Surrogate-model predictions for possibly hypothetical materials

With ML-r²SCAN+U, we obtain for MgLa2Mn2O7 (space group I4/mmm) a unscreened plasma energy of free electrons of 2.4 eV.
With ML-r²SCAN, we obtain for RuRh3Pt12 (space group I4/mmm) a unscreened plasma energy of free electrons of 6.3 eV.
Calculations on tetragonal Al11Si4Sn6Bi8 (space group P4/mmm) with ML-r²SCAN+rVV10 yield a unscreened plasma energy of free electrons of 5.0 eV.
Calculations on orthorhombic Ta2WMo2V3 (space group Ibam) with ML-r²SCAN yield a unscreened plasma energy of free electrons of 5.6 eV.
With ML-r²SCAN, we obtain for monoclinic Ca4RhCr (space group C2/c) a unscreened plasma energy of free electrons of 2.1 eV.
Calculations on tetragonal Ba2Co3PdSn4 (space group P-4m2) with ML-r²SCAN yield a unscreened plasma energy of free electrons of 2.5 eV.
Calculations on tetragonal CaAu2ZnSi (space group I-4m2) with ML-r²SCAN yield a unscreened plasma energy of free electrons of 5.7 eV.
With ML-r²SCAN, we obtain for tetragonal K4Li8Te3 (space group I4/m) a unscreened plasma energy of free electrons of 2.0 eV.
With ML-r²SCAN, we obtain for cubic NbCoRhGa (space group F-43m) a unscreened plasma energy of free electrons of 1.5 eV.
With ML-r²SCAN, we obtain for rhombohedral In2Ir3Cu (space group R-3m) a unscreened plasma energy of free electrons of 3.8 eV.
With ML-r²SCAN, we obtain for monoclinic La8ZnAl2 (space group C2/m) a unscreened plasma energy of free electrons of 2.3 eV.
Calculations on tetragonal Mn10V5Fe3Ru2 (space group I4/mmm) with ML-r²SCAN yield a unscreened plasma energy of free electrons of 3.0 eV.
With ML-r²SCAN, we obtain for monoclinic Ca12La6Zn10In5 (space group C2/m) a unscreened plasma energy of free electrons of 1.7 eV.
With ML-r²SCAN, we obtain for orthorhombic Ba2PdAlIn4 (space group Amm2) a unscreened plasma energy of free electrons of 3.6 eV.
Calculations on hexagonal YMgSc5Al2Rh2 (space group P-6m2) with ML-r²SCAN yield a unscreened plasma energy of free electrons of 2.3 eV.
With ML-r²SCAN, we obtain for cubic ErTl3 (space group Pm-3m) a unscreened plasma energy of free electrons of 6.9 eV.